Estimates, from a fitted model

For each compound: ML-estimated bandgap [electronvolts]; ML-estimated melting point T_m [K]; ML-estimated formation enthalpy [eV atom⁻¹]; ML-estimated bulk modulus [GPa]; ML-estimated rigidity [gigapascals]
Ba0.46Sr0.54WO4 (barium strontium tungsten oxide) is 4.80 1700 -2.79 67 32
CuCl1.6F0.4 is 2.43 600 -0.92 21.3 11
In0.9Ga0.1Sb (indium gallium antimonide) is 0.24 800 -0.15 48.0 23
Zn0.935Cu2.214Si0.7642Ge0.2547S4 is 2.63 1300 -0.66 91 35
Zr0.63Mn0.37O2 (zirconium manganese oxide) is 2.14 2100 -3.07 191 100
AsK3Se4 is 2.10 840 -0.94 16.6 6.1
GaTe0.9S0.1 is 1.64 1100 -0.56 33.5 16
Tb0.31Gd0.69VO4 (terbium gadolinium vanadium oxide) is 3.56 1900 -3.15 124 47
Cu1.56Li0.44ZnGeSe4 is 1.47 1100 -0.54 58 26
IMg2N3O is 3.98 1000 -0.94 32.5 17
IOP is 2.88 510 -0.86 13.5 9
Fe7GaO12 (iron gallium oxide) is 2.24 1700 -1.77 207 75
IrNd2H15C4.85Zr0.15Cl4 is 3.35 620 -0.63 19.2 10
trigonal Ba1.7395Sr0.0725H2.618Br (P-3m1, trigonal) is 3.04 1100 -1.20 28.7 19
Ce2O2Se is 2.27 2400 -3.43 93 47
Ga2SnGe0.9Ca0.1S6 is 2.18 1000 -0.69 30.8 18